compound & symmetry & system & functional & result \\
\hline
Ag$_{3}$BO$_{3}$Pt$_{2}$S & R3m, no. 160 & - & ML-r²SCAN & density 9.02 g/cc \\
ErHO & P4/nmm & - & ML-r²SCAN & Debye temperature from the first moment of the phonon density of states 1047 K \\
O$_{8}$Re$_{2}$Zn & C2/m, no. 12 & - & ML-r2SCAN+U+rVV10 & Debye temperature from the first moment of the phonon density of states 756 K \\
Ir$_{3}$MgO$_{12}$ScTi & P6$_{3}$/mmc, no. 194 & - & ML-r2SCAN+U & C$_{13}$ 120 GPa \\
Li$_{3}$MoN$_{3}$ & P222$_{1}$, no. 17 & T = 300 K & ML-r²SCAN & phonon thermal conductivity parallel to c 6.5 W/m-K \\
Pcca BiGaO3(001) on F-43m TaRuSb(110) & - & - & ML-r2SCAN+rVV10 with HSE06 band edges & E$_{c}$(film) - E$_{c}$(substrate) -0.25 eV \\
Sr2(PO4)Cl & P21/c & - & ML-r²SCAN & c-axis hole mass m$_{h}$,c 6.7 mₑ \\
Si$_{4}$VZr$_{3}$ & Pm, no. 6 & - & ML-r²SCAN & volume-specific absorption cross-section σ$_{abs}$/V of a small sphere in H₂O (700–1350 nm) 4.86 μm²/μm³ \\